Estimates, from a fitted model

The ML-estimated stiffness coefficient C11 of Y2Mn3Pt3SO14 is 194 GPa.

The ML-estimated elastic constant C11 of Li0.4Ni0.6 (room temperature) is 188 GPa.

This thesis concerns In0.97Hg0.03, which has an ML-estimated stiffness coefficient C11 of 50 GPa.